Predictions of a model fitted to DFT for possibly hypothetical materials:

With ML-r2SCAN+rVV10 with HSE06 band edges, we obtain for C2/c lanthanum niobate (110)/R-3c sodium nitrate (10-14), fit 2 a band offset VBM(LaNbO4) − VBM(NaNO3) of 1.27 eV.